# Properties predicted by machine learning for possibly hypothetical materials

When Ca₃Al/amorphous Al₂O₃ is calculated with ML-r2SCAN (remark: a learned potential made the glass), the unrelaxed work of separation is 2.76 J/m².
We ran ML-r2SCAN on Cr3W on amorphous SiO2 (remark: a learned potential made the glass) and found that its unrelaxed work of separation is 1.86 J/m².
We ran ML-r2SCAN on Zr3Al on amorphous Al2O3 (remark: a learned potential made the glass) and found that its unrelaxed work of separation is 2.86 J/m².
When largely disordered CaHf/amorphous HfO₂, interfacial oxygen 7 nm⁻² is calculated with ML-r2SCAN (remark: a learned potential made the glass), the unrelaxed work of separation is 3.32 J/m².
We ran ML-r2SCAN on crystalline Hf₃Zr/amorphous HfSiO₄ (remark: a learned potential made the glass) and found that its unrelaxed work of separation is 3.17 J/m².
We ran ML-r2SCAN on crystalline Nb₃ZrN₄/amorphous HfSiO₄ (remark: a learned potential made the glass) and found that its unrelaxed work of separation is 0.98 J/m².
We ran ML-r2SCAN on crystalline HfN/amorphous HfO₂ (remark: a learned potential made the glass) and found that its unrelaxed work of separation is 2.78 J/m².
We ran ML-r2SCAN on ZrRh on amorphous Al2O3 (remark: a learned potential made the glass) and found that its unrelaxed work of separation is 2.92 J/m².
When crystalline Ti3Zn on amorphous Al2O3 with 2 O/nm² between them is calculated with ML-r2SCAN (remark: a learned potential made the glass), the unrelaxed work of separation is 3.35 J/m².
We ran ML-r2SCAN on crystalline Ni₃Ir/amorphous ZrO₂, interfacial oxygen 2 nm⁻² (remark: a learned potential made the glass) and found that its unrelaxed work of separation is 2.01 J/m².
When RuNb/amorphous HfO₂ is calculated with ML-r2SCAN (remark: a learned potential made the glass), the unrelaxed work of separation is 2.86 J/m².
We ran ML-r2SCAN on CoIr on amorphous HfO2 with 2 O/nm² between them (remark: a learned potential made the glass) and found that its unrelaxed work of separation is 2.18 J/m².